Estimates, from a fitted model

Columns: ML-estimated lattice contribution to the thermal conductivity [W/(m K)]; ML-estimated bulk modulus [gigapascals]; ML-estimated Debye θ [K]; ML-estimated melting temperature T_m [kelvin]; ML-estimated thermal conductivity [W/(m K)]
BSeTm (Pnma, #62), 10 100 324 2100 12.8
LiAl3Sc3HgAu3, 3.5 100 276 1400 22.1
Sm2Al6AgCl25, 0.62 14 175 500 0.62
PdZrSe, 2.7 120 258 1700 1.97
FeLi<sub>6</sub>Sb<sub>2</sub>, 2.4 34 327 1200 2.51
Mg<sub>2</sub>YbSe<sub>2</sub>, 3.6 52 274 1700 2.16
P2S3, 3.3 14 226 580 2.91
AuIr<sub>5</sub>Na<sub>2</sub>O<sub>11</sub>, 9 180 323 1500 4.92